Estimated by a model fitted to DFT

Calculations on hexagonal Tc(0001)/rhombohedral LaCuO$_2$(01$\bar{1}$2) with ML-r2SCAN+rVV10 (remark: this method failed a lab check: work of separation) yield a work of separation of 1.77 J/m².

Calculations on tetragonal MoSi$_2$(001)/zircon-type HfSiO$_4$(110) with ML-r2SCAN+rVV10 (remark: this method failed a lab check: work of separation) yield a work of separation of 1.08 J/m².

With ML-r2SCAN+rVV10, we obtain for Fm-3m ThN(111) on P-1 Te3SeO8(001) (remark: this method failed a lab check: work of separation) a work of separation of 6.91 J/m².

With ML-r2SCAN+rVV10, we obtain for a film of CuPd(110) on FeB-structured TiSi(110) (remark: this method has passed no lab check, and failed one on pairs that react) a work of separation of 3.38 J/m².

Calculations on P-3m1 La2O3(0001) on Pbam Pb3O4(110) with ML-r2SCAN+rVV10 yield a work of separation of 0.58 J/m².

Calculations on perovskite KTaO$_3$(100)/spinel MgIn$_2$S$_4$(100) with ML-r2SCAN+rVV10 yield a work of separation of 0.9 J/m².

With ML-r2SCAN+rVV10, we obtain for trigonal Ta$_2$C(0001)/monoclinic Nb$_6$C$_5$(110) a work of separation of 4.4 J/m².

With ML-r2SCAN+rVV10, we obtain for cubic ScPt$_3$(110)/tetragonal FeNi(001) a work of separation of 4.36 J/m².